Machine-learning estimates, not calculations

Q: What does ML-estimated HSE give for potassium in an interstitial position adjacent to arsenic substituting for hafnium in monoclinic HfO<sub>2</sub> (remark: shallow levels aren't counted)?
A: The transition level above valence band (+2/0) is 3.06 eV.

Task: estimate the ML-estimated HSE result for a nitrogen self-interstitial adjacent to chlorine in an interstitial position in wurtzite AlN (remark: shallow levels aren't counted).
Answer: transition level above valence band (0/-2) 4.05 eV

Task: estimate the ML-predicted HSE result for titanium substituting for tungsten adjacent to lanthanum substituting for tungsten in tungstenite (WS<sub>2</sub>) (No. 194) (remark: shallow levels aren't counted).
Answer: transition level above valence band (+1/0) 0.04 eV

Q: What does surrogate HSE give for lithium in an interstitial position adjacent to lithium in an interstitial position in ZB GaAs (remark: shallow levels aren't counted)?
A: The transition level above valence band (+2/0) is 1.26 eV.